Task: estimate the ML-r2SCAN meta-GGA result for ScZn11Al intermetallic (Imm2).
Answer: plasma frequency 5.17 eV

Q: What does ML-r2SCAN meta-GGA give for Mn2CoZn intermetallic (P4mm)?
A: The plasma frequency is 3.51 eV.

Task: estimate the ML-r2SCAN meta-GGA result for LaTaTi4Co2Rh2 (I-4m2).
Answer: plasma frequency 2.84 eV

Q: What does ML-r2SCAN meta-GGA give for La2W2C3 (P21/c)?
A: The plasma frequency is 2.13 eV.

Q: What does ML-r2SCAN meta-GGA give for Y2IrAg intermetallic (P4/mmm)?
A: The plasma frequency is 5.20 eV.

Q: What does ML-r2SCAN meta-GGA give for Sn5Cr6Pd (Immm)?
A: The plasma frequency is 2.92 eV.

Task: estimate the ML-r2SCAN meta-GGA result for the zirconium niobium nitride ZrNb13N (P4/mmm).
Answer: plasma frequency 5.79 eV

Task: estimate the ML-r2SCAN+U result for ScZnCu4PbO8 (Pbam).
Answer: plasma frequency 1.40 eV